Estimates, from a fitted model

Product: MgN6 (magnesium azide)
ML-estimated enthalpy of formation: 0.25 eV/at.